ML-DFT (r2SCAN) gives amorphous 66.7SiO2·16.7La2O3·16.7Y2O3 (remark: a learned potential made the glass) a formation energy per atom of -3.38 eV/atom.
ML-r2SCAN+D3 gives amorphous As13Te61Se26 (remark: a learned potential made the glass) a formation energy per atom of 0.09 eV/atom.
ML-DFT (r2SCAN) gives amorphous 82.6SiO2·8.7Al2O3·8.7TiO2 (remark: a learned potential made the glass) a formation energy per atom of -2.95 eV/atom.
ML-DFT (r2SCAN) predicts that amorphous 80.5SiO2·14.9Sc2O3·4.6TiO2 (remark: a learned potential made the glass) has a formation energy per atom of -3.10 eV/atom.
ML-DFT (r2SCAN) predicts that amorphous Al39Sr28Si25Mg8 oxide (remark: a learned potential made the glass) has a formation energy per atom of -3.15 eV/atom.
ML-DFT (r2SCAN) predicts that amorphous Si0.55Al0.35Ti0.1O1.07N0.503 (remark: a learned potential made the glass) has a formation energy per atom of -2.33 eV/atom.
ML-DFT (r2SCAN) predicts that amorphous Si0.69Ti0.27Sc0.04O1.367N0.408 (remark: a learned potential made the glass) has a formation energy per atom of -2.47 eV/atom.
ML-DFT (r2SCAN) predicts that amorphous 43.5SiO2·18Ta2O5·32.3SrO·6.2Y2O3 (remark: a learned potential made the glass) has a formation energy per atom of -3.16 eV/atom.
ML-r2SCAN+D3 gives amorphous Sb37As63 (remark: a learned potential made the glass) a formation energy per atom of -0.01 eV/atom.
ML-r2SCAN+D3 predicts that amorphous Ga13Si15Te72 (remark: a learned potential made the glass) has a formation energy per atom of -0.05 eV/atom.
ML-DFT (r2SCAN) gives amorphous Al0.52Si0.29Y0.19O0.928N0.478 (remark: a learned potential made the glass) a formation energy per atom of -2.51 eV/atom.
ML-r2SCAN+D3 predicts that amorphous Se34Si22Sb5S26Te13 (remark: a learned potential made the glass) has a formation energy per atom of -0.35 eV/atom.
ML-r2SCAN+D3 gives amorphous Ge20Sb19Te12Se49 (remark: a learned potential made the glass) a formation energy per atom of -0.14 eV/atom.
ML-DFT (r2SCAN) gives amorphous Si56Al39Y5 oxide (remark: a learned potential made the glass) a formation energy per atom of -3.02 eV/atom.
ML-DFT (r2SCAN) predicts that amorphous Si0.47Sc0.29Y0.24O1.487N0.165 (remark: a learned potential made the glass) has a formation energy per atom of -3.16 eV/atom.
ML-r2SCAN+D3 gives amorphous Ga8Ge16As32Te44 (remark: a learned potential made the glass) a formation energy per atom of 0.03 eV/atom.
ML-DFT (r2SCAN) predicts that amorphous Ti54Si46 oxynitride with 39% N (remark: a learned potential made the glass) has a formation energy per atom of -2.15 eV/atom.
ML-r2SCAN+D3 predicts that amorphous Si12As39Te49 (remark: a learned potential made the glass) has a formation energy per atom of 0.09 eV/atom.
ML-r2SCAN+D3 predicts that amorphous Ge27Si10S63 (remark: a learned potential made the glass) has a formation energy per atom of -0.37 eV/atom.
ML-DFT (r2SCAN) predicts that amorphous Si0.61Mg0.39O1.131N0.319 (remark: a learned potential made the glass) has a formation energy per atom of -2.47 eV/atom.
ML-r2SCAN+D3 gives amorphous Ga41Sb14Se27S18 (remark: a learned potential made the glass) a formation energy per atom of -0.48 eV/atom.
ML-DFT (r2SCAN) gives amorphous 37Al2O3·22.7Y2O3·31.9SiO2·8.4Sc2O3 (remark: a learned potential made the glass) a formation energy per atom of -3.34 eV/atom.
ML-r2SCAN+D3 gives amorphous Ga34Ge12Te54 (remark: a learned potential made the glass) a formation energy per atom of -0.22 eV/atom.
ML-DFT (r2SCAN) predicts that amorphous Y50La32Si9Ti9 oxide (remark: a learned potential made the glass) has a formation energy per atom of -3.47 eV/atom.